Properties predicted by machine learning for materials that may not exist (not simulated directly)

[ML-r2SCAN+rVV10] Rb3H6S3IBr2 (P-42m, no. 111): me* = 0.4 m0
[ML-r2SCAN+rVV10] Sr2SnTe3 (Immm): me* = 0.21 m0
[ML-r2SCAN+U] CaCu4Mn2O8 (P63/m): me* = 2.5 m0
[ML-r2SCAN+U+rVV10] Cs2TlMn2Cl7 (I4/mmm, no. 139): me* = 2.4 m0
[ML-r²SCAN] NaHgAsS4 (I-4): me* = 0.7 m0
[ML-r2SCAN+rVV10] β-tetrabromogermane: me* = 1.0 m0
[ML-r2SCAN+rVV10] yttrium dichloride (R3m, no. 160): me* = 1.6 m0
[ML-r2SCAN+rVV10] dilithium sulfide (Fm-3m, no. 225): me* = 0.4 m0
[ML-r2SCAN+rVV10] LaHfSbO6 (C2): me* = 0.7 m0
[ML-r2SCAN+rVV10] KNa2AsBr6 (R3): me* = 3 m0
[ML-r2SCAN+rVV10] C11SeBr8F2 (Pm, no. 6): me* = 2.0 m0
[ML-r²SCAN] NaPbB5O9 (P21/c, no. 14): me* = 2.3 m0
[ML-r2SCAN+rVV10] ordered Sn0.5Ge0.5Se (Pmn21, no. 31): me* = 0.3 m0
[ML-r2SCAN+rVV10] C13H7F2Ta2O2 (P-1, no. 2): me* = 5 m0
[ML-r2SCAN+rVV10] C13H15NO5 (P-1, no. 2): me* = 7 m0
[ML-r2SCAN+U] Mo10O11F9 (P1, no. 1): me* = 7 m0
[ML-r²SCAN] ZnRh2SnO6 (P2/c, no. 13): me* = 0.8 m0
[ML-r²SCAN] Cs9ZrNp3F22 (P-1, no. 2): me* = 1.8 m0
[ML-r2SCAN+rVV10] Cs3Sb2Br3Cl6 (P-3m1): me* = 0.5 m0
[ML-r2SCAN+rVV10] Na2Sr7O8 (R-3m, no. 166): me* = 0.6 m0
[ML-r2SCAN+U] niobium oxide phosphate (Pna21, no. 33): me* = 1.5 m0
[ML-r²SCAN] Sr2ZnGa2Pt3O12 (P4122, no. 91): me* = 1.7 m0
[ML-r2SCAN+rVV10] PNH2F2 (P21/c, no. 14): me* = 1.6 m0
[ML-r2SCAN+rVV10] YBe2(BO3)2(OH)·H2O (P1, no. 1): me* = 0.6 m0